Within ML-r2SCAN+rVV10, melt-quenched amorphous 78.1HfO₂·17.7TiO₂·4.2Nb₂O₅ (remark: a learned potential made the glass) is found to have an average coordination number of the cations of 6.3. melt-quenched amorphous 38.4Al₂O₃·21.6La₂O₃·25.6BaO·14.4SiO₂ was studied in ML-r2SCAN+rVV10 (remark: a learned potential made the glass), where its average coordination number of the cations equals 5.4.